monoclinic Mo5 O13 Tl1 (No. 4) was studied in ML-r2SCAN+U, where its spacing between the uppermost valence band and the next one of like spin equals 0.008 eV.

rhombohedral F6 Ni1 Ti1 (No. 148) was studied in ML-r2SCAN+U, where its spacing between the uppermost valence band and the next one of like spin equals 0.000 eV.

monoclinic Al1 Cr1 In2 S6 (No. 15) was studied in ML-r²SCAN, where its spacing between the uppermost valence band and the next one of like spin equals 0.022 eV.

Within ML-r²SCAN, Nd3NiInS7 (P63) is found to have a spacing between the uppermost valence band and the next one of like spin of 0.001 eV.

Within ML-r2SCAN+rVV10, triclinic C6H18RuHgN4Sb2Se5 (No. 2) is found to have a spacing between the uppermost valence band and the next one of like spin of 0.053 eV.

tetragonal F8 Pb2 U1 (No. 139) was studied in ML-r2SCAN+U, where its spacing between the uppermost valence band and the next one of like spin equals 0.033 eV.

Within ML-r2SCAN+rVV10, tetragonal Cu1 I4 Li3 (No. 121) is found to have a spacing between the uppermost valence band and the next one of like spin of 0.013 eV.

monoclinic Cr1 O3 U1 (No. 14) was studied in ML-r2SCAN+U, where its spacing between the uppermost valence band and the next one of like spin equals 0.003 eV.

Within ML-r2SCAN+U, monoclinic Co1 Nb1 O4 (No. 14) is found to have a spacing between the uppermost valence band and the next one of like spin of 0.091 eV.

Within ML-r2SCAN+U, rhombohedral Ca1 Fe6 O11 Sr1 (No. 166) is found to have a spacing between the uppermost valence band and the next one of like spin of 0.059 eV.

Within ML-r2SCAN+U, Ba2V3O8 (P-1) is found to have a spacing between the uppermost valence band and the next one of like spin of 0.069 eV.

trigonal Ca3 Mn1 O9 Ta2 (No. 164) was studied in ML-r2SCAN+U, where its spacing between the uppermost valence band and the next one of like spin equals 0.033 eV.

Ni3WO6 (R-3) was studied in ML-r2SCAN+U, where its spacing between the uppermost valence band and the next one of like spin equals 0.001 eV.

tetragonal Cu3 F24 Fr4 Gd2 Na8 (No. 123) was studied in ML-r²SCAN, where its spacing between the uppermost valence band and the next one of like spin equals 0.131 eV.

Within ML-r2SCAN+U, rhombohedral Ni1 O6 Pt1 Sr3 (No. 167) is found to have a spacing between the uppermost valence band and the next one of like spin of 0.003 eV.

monoclinic Mn4 Mo12 O36 Rb3 (No. 8) was studied in ML-r2SCAN+U, where its spacing between the uppermost valence band and the next one of like spin equals 0.132 eV.

Fe(ScF4)2 (C2/m) was studied in ML-r2SCAN+U+rVV10, where its spacing between the uppermost valence band and the next one of like spin equals 2.092 eV.

Within ML-r2SCAN+U, monoclinic Mn1 O8 Sr6 (No. 14) is found to have a spacing between the uppermost valence band and the next one of like spin of 0.004 eV.

Within ML-r2SCAN+U, monoclinic F8 Hf2 V1 (No. 12) is found to have a spacing between the uppermost valence band and the next one of like spin of 0.116 eV.

monoclinic As2 Fe1 Ga1 O8 (No. 12) was studied in ML-r2SCAN+U, where its spacing between the uppermost valence band and the next one of like spin equals 0.166 eV.

orthorhombic Br1 Cl1 Cs2 I4 Mo1 (No. 23) was studied in ML-r2SCAN+U+rVV10, where its spacing between the uppermost valence band and the next one of like spin equals 0.023 eV.

Within ML-r2SCAN+rVV10, CsCuPaTe3 (Cmcm) is found to have a spacing between the uppermost valence band and the next one of like spin of 0.000 eV.

Within ML-r2SCAN+U, Ba2NpF8 (I4/mmm) is found to have a spacing between the uppermost valence band and the next one of like spin of 0.006 eV.

Within ML-r²SCAN, Na2Gd2ZnSi4O12F2 (P21/c) is found to have a spacing between the uppermost valence band and the next one of like spin of 0.000 eV.